formula; functional; remark; electron barrier from the first layer into the second [eV]
AgNbO3/BaxPb1−xTiO3 (x = 0.5) heterojunction on NdScO3(001); an ML model of a dielectric-dependent hybrid + spin-orbit coupling; this method failed a lab check; 0.34
K0.5Na0.5Ta0.5Nb0.5O3/CaSnxGe1−xO3 (x = 0.5) heterojunction on LaScO3(001); an ML model of a dielectric-dependent hybrid + spin-orbit coupling; this method failed a lab check; 0.23
KxAg1−xNbO3 (x = 0.5)/KTaO3 heterojunction on SrTiO3(001); an ML model of a dielectric-dependent hybrid + spin-orbit coupling; this method failed a lab check; 0.57
β-Al0.75Ga1.25O3/β-Al0.75In0.5Ga0.75O3 on β-Ga2O3(001); an ML model of a dielectric-dependent hybrid + spin-orbit coupling; this method failed a lab check; -0.57
KxAg1−xTaO3 (x = 0.5)/KNbO3 heterojunction on Na0.5Ag0.5NbO3(001); an ML model of a dielectric-dependent hybrid + spin-orbit coupling; this method failed a lab check; -0.80
SrSnO3/BiAl0.25Sc0.75O3 on K0.5Ag0.5TaO3(001); an ML model of a dielectric-dependent hybrid + spin-orbit coupling; this method failed a lab check; 0.44
β-AlxIn1−xGaO3 (x = 0.5)/β-Ga2O3 heterojunction on β-Al0.5In0.25Ga1.25O3(001); an ML model of a dielectric-dependent hybrid + spin-orbit coupling; this method failed a lab check; 0.00
K0.5Ag0.5TaO3/BaSn0.5Ge0.5O3 on PbZrO3(001); an ML model of a dielectric-dependent hybrid + spin-orbit coupling; this method failed a lab check; -1.95
β-Ga2O3/β-AlInxGa1−xO3 (x = 0.25) heterojunction on β-Al1.5Ga0.5O3(010); an ML model of a dielectric-dependent hybrid + spin-orbit coupling; this method failed a lab check; 0.61
SrZrO3/Ba0.5Pb0.5HfO3 on Sr0.5Pb0.5ZrO3(001); an ML model of a dielectric-dependent hybrid + spin-orbit coupling; this method failed a lab check; -0.75
β-(AlxGa1−x)2O3 (x = 0.625)/β-(AlxGa1−x)2O3 (x = 0.375) heterojunction on β-AlGaO3(−201); an ML model of a dielectric-dependent hybrid + spin-orbit coupling; this method failed a lab check; -0.48
Ba0.5Sr0.5Hf0.25Sn0.75O3/LaGa0.25Sc0.75O3 on BaZrO3(001); an ML model of a dielectric-dependent hybrid + spin-orbit coupling; this method failed a lab check; 2.00
KNbxSb1−xO3 (x = 0.75)/LaInO3 heterojunction on LaYO3(001); an ML model of a dielectric-dependent hybrid + spin-orbit coupling; this method failed a lab check; 1.89
LaxBi1−xScO3 (x = 0.5)/PbSnO3 heterojunction on BaSnO3(001); an ML model of a dielectric-dependent hybrid + spin-orbit coupling; this method failed a lab check; -0.95
PbSnxTi1−xO3 (x = 0.75)/YLuO3 heterojunction on La0.5Y0.5LuO3(001); an ML model of a dielectric-dependent hybrid + spin-orbit coupling; this method failed a lab check; 2.98
SrZrO3/PbZrxHf1−xO3 (x = 0.75) heterojunction on BaZrO3(001); an ML model of a dielectric-dependent hybrid + spin-orbit coupling; this method failed a lab check; -1.26
β-Ga2O3/β-(InxGa1−x)2O3 (x = 0.375) heterojunction on β-Ga2O3(010); an ML model of a dielectric-dependent hybrid + spin-orbit coupling; this method failed a lab check; -0.74
β-(InxGa1−x)2O3 (x = 0.125)/β-AlGaO3 heterojunction on β-Al1.5In0.5O3(−201); an ML model of a dielectric-dependent hybrid + spin-orbit coupling; this method failed a lab check; 0.85
β-Al0.75In0.5Ga0.75O3/β-Al0.75Ga1.25O3 on β-Al0.25In0.25Ga1.5O3(010); an ML model of a dielectric-dependent hybrid + spin-orbit coupling; this method failed a lab check; 0.74
Sr0.5Pb0.5TiO3/Ba0.5Sr0.5Zr0.25Sn0.75O3 on KNb0.5Sb0.5O3(001); an ML model of a dielectric-dependent hybrid + spin-orbit coupling; this method failed a lab check; 1.14
KTaO3/BaxSr1−xHfO3 (x = 0.5) heterojunction on SrHf0.75Ti0.25O3(001); an ML model of a dielectric-dependent hybrid + spin-orbit coupling; this method failed a lab check; 2.03
NaSbO3/KxNa1−xNbO3 (x = 0.5) heterojunction on AgNbO3(001); an ML model of a dielectric-dependent hybrid + spin-orbit coupling; this method failed a lab check; 0.57
β-Ga2O3/β-(AlxGa1−x)2O3 (x = 0.625) heterojunction on β-Ga2O3(−201); an ML model of a dielectric-dependent hybrid + spin-orbit coupling; this method failed a lab check; 1.03
KNbO3/NaNb0.75Sb0.25O3 on KNbO3(001); an ML model of a dielectric-dependent hybrid + spin-orbit coupling; this method failed a lab check; 0.34
β-Al0.75In0.25GaO3/β-Al1.5Ga0.5O3 on β-AlIn0.25Ga0.75O3(001); an ML model of a dielectric-dependent hybrid + spin-orbit coupling; this method failed a lab check; 0.86
NaTaO3/LaAlO3 on LaGaO3(001); an ML model of a dielectric-dependent hybrid + spin-orbit coupling; this method failed a lab check; 1.28
LaScxIn1−xO3 (x = 0.5)/Ba0.5Pb0.5Zr0.75Ge0.25O3 heterojunction on LaSc0.5In0.5O3(001); an ML model of a dielectric-dependent hybrid + spin-orbit coupling; this method failed a lab check; -1.51
β-AlGaO3/β-Al0.75In0.25GaO3 on β-Sc0.25Al1.75O3(010); an ML model of a dielectric-dependent hybrid + spin-orbit coupling; this method failed a lab check; -0.70
LaxBi1−xScO3 (x = 0.5)/CaSnO3 heterojunction on BaSnO3(001); an ML model of a dielectric-dependent hybrid + spin-orbit coupling; this method failed a lab check; -0.91
SrxPb1−xHfO3 (x = 0.5)/PbZrO3 heterojunction on PbSnO3(001); an ML model of a dielectric-dependent hybrid + spin-orbit coupling; this method failed a lab check; -0.74
NaSbO3/LaScO3 on KTaO3(001); an ML model of a dielectric-dependent hybrid + spin-orbit coupling; this method failed a lab check; 3.92
KTaO3/BaxCa1−xHfO3 (x = 0.5) heterojunction on SrSn0.75Ti0.25O3(001); an ML model of a dielectric-dependent hybrid + spin-orbit coupling; this method failed a lab check; 2.04